## cubic MgPd(100)/rhombohedral RbLuO2(0001) stack
ML-r2SCAN+rVV10 results
remark: this method failed a lab check
W_sep: 0.4 J m⁻²

## tetragonal Hf2Si(101)/tetragonal BaTiO3(100) stack
ML-r2SCAN+rVV10 results
remark: this method failed a lab check
W_sep: 2.6 J m⁻²

## Cmcm YGe(010) on Pnnm RuP2(010)
ML-r2SCAN+rVV10 results
remark: this method failed a lab check
W_sep: 2.1 J m⁻²

## orthorhombic antiperovskite Sr3SiO(100)/rhombohedral RbPrSe2(10-14) stack
ML-r2SCAN+rVV10 results
remark: this method failed a lab check
W_sep: 0.6 J m⁻²

## cubic BaZrO3(110)/Cu2AlS3(010) (Cc) stack
ML-r2SCAN+rVV10 results
remark: this method failed a lab check
W_sep: 1.5 J m⁻²

## cubic LaSb(100)/TiO2(100) (P42/mnm) stack
ML-r2SCAN+rVV10 results
remark: this method failed a lab check
W_sep: 0.8 J m⁻²

## cubic CsAu(100)/tetragonal BiOCl(001) stack
ML-r2SCAN+rVV10 results
remark: this method failed a lab check
W_sep: 0.3 J m⁻²

## α-Ga(001)/orthorhombic SiS2(110) stack
ML-r2SCAN+rVV10 results
remark: this method failed a lab check
W_sep: 0.2 J m⁻²

## hexagonal SrPd5(0001)/orthorhombic MgGeN2(100) stack
ML-r2SCAN+rVV10 results
remark: this method failed a lab check
W_sep: 2.3 J m⁻²

## P63/mmc Ti3Al(10-10) on P4/nmm Ta2Se(001)
ML-r2SCAN+rVV10 results
remark: this method failed a lab check
W_sep: 1.7 J m⁻²

## cubic SrTl(111)/hexagonal MoSe2(0001) stack
ML-r2SCAN+rVV10 results
remark: this method failed a lab check
W_sep: 0.7 J m⁻²

## tetragonal Pb2ZrTiO6(110) [perovskite (100)]/tetragonal ZnF2(100) stack
ML-r2SCAN+rVV10 results
remark: this method failed a lab check
W_sep: 1.2 J m⁻²